Calculated results with some random noise added

crystal & case & theory & remark & charge-conserving binding energy for Mg_Ga(-1) + v_Ga(0) → Mg_Ga–v_Ga(-1) [eV] \\
\hline
beta-Ga2O3 & Mg_Ga-V_Ga pair & approximate HSE06 & Mg_Ga–v_Ga(-1) has rearranged away from the named sites; Mg_Ga–v_Ga can rearrange into a lower defect; v_Ga can rearrange into a lower defect & -0.22 \\